In1 Nd2 S1 (space group Cmcm, no. 63), (010) facet / ML-r2SCAN+rVV10 / surface energy: 0.83 J m⁻²